Estimates, from a fitted model

ML-estimated surface electron affinity [electron-volts]:
GeH₅CI₃N₂: 3.87
RbLuCdS₃ (rubidium lutetium cadmium sulfide): 1.78
Zn0.4Ni0.6O: 2.36
GeH₅C₂SBrO₆: 3.41
ZnMoN₂ (zinc molybdenum nitride): 3.52
LiK₂N (lithium potassium nitride): 1.58
SiH6CI3N: 2.98
CeS₁.₅₆O₀.₃₉: 3.43